The following values are all machine-learning estimates of the named functional's results, rather than calculations or measurements. Some random noise has been added.

In the surrogate r2SCAN meta-GGA description of the Te-on-Si substitution at the buried interface of PdIn (CsCl type)-covered SiGe (001) (remark: an idealized interface), the segregation energy (negative when the best interface site is more stable than a site inside the semiconductor) is -1.5 eV.
Surrogate r2SCAN meta-GGA | B occupying one Si site at the interface of tantalum hemicarbide (relaxed from COD 8101059) on silicon (001) (remark: an idealized interface) | segregation energy (negative when the best interface site is more stable than a site inside the semiconductor) | about -0.7 eV
The short answer is that the surrogate r2SCAN meta-GGA segregation energy (minimum dopant energy over interface sites minus its energy within the semiconductor) for substitutional Se on the Si site at the interface that silicon (111) forms with Rh₂Sn (remark: an idealized interface) is about -1.3 eV.
With the surrogate r2SCAN meta-GGA functional, the dopant segregation energy for a substitutional S atom at the interface that silicon (111) forms with yttrium (remark: an idealized interface) works out to -5.4 eV.
Method: surrogate r2SCAN meta-GGA; property: dopant segregation energy (positive if the dopant prefers the semiconductor interior to every interface site); structure: tantalum digermanide (CrSi2 type) on germanium (110) with an extra Pd atom between lattice sites at the interface (remark: an idealized interface); value: -1.8 eV.
For one Zn atom in an interstitial position sitting between the hafnium silicate film and the silicon (001) surface (remark: an idealized interface; a learned potential made the glass), the interface segregation energy (referenced to the dopant inside the semiconductor, negative if the best interface site attracts it) at the surrogate r2SCAN meta-GGA level of theory is about -0.5 eV.
For one Te atom in place of a host Si atom at the silicon (110) face beneath a layer of cobalt monosilicide (FeSi type) (remark: an idealized interface), surrogate r2SCAN meta-GGA gives the dopant segregation energy (positive if the dopant prefers the semiconductor interior to every interface site) as about -2.0 eV.
For Zr at an interstitial site at the interface that silicon (111) forms with yttrium monosulfide (remark: an idealized interface), we find the surrogate r2SCAN meta-GGA segregation energy (negative when the best interface site is more stable than a site inside the semiconductor) to be -2.5 eV.
Within the surrogate r2SCAN meta-GGA approximation, the dopant segregation energy (best interface site relative to the semiconductor interior, negative if the interface is preferred) for a single O interstitial at the silicon (001) face beneath a layer of Ta₀.₉Nb₀.₁O₂.₅ (remark: an idealized interface; a learned potential made the glass) takes the value about -0.79 eV.
System: the N_Si substitutional defect at the buried interface of gold (fcc)-covered silicon (110) (remark: an idealized interface); functional: surrogate r2SCAN meta-GGA; solute segregation energy (energy with the dopant at its preferred interface site less that with it in the semiconductor): -1.9 eV.
The segregation energy (energy change on moving the dopant from inside the semiconductor to its most stable interface site) obtained with surrogate r2SCAN meta-GGA for the S_i defect where gadolinium monosilicide meets germanium (110) (remark: an idealized interface) is -3.0 eV.
What does surrogate r2SCAN meta-GGA give for the dopant segregation energy (positive if the dopant prefers the semiconductor interior to every interface site) of an extra Au atom between lattice sites at the plane of contact between ScGa (relaxed from COD 2310243) and SiGe (110) (remark: an idealized interface)? -2.3 eV.
The value we adopt for the surrogate r2SCAN meta-GGA interface segregation energy (referenced to the dopant inside the semiconductor, negative if the best interface site attracts it) of the lutetium monosilicide/SiGe (001) heterointerface hosting substitutional Te on the Si site (remark: an idealized interface) is about -0.8 eV.
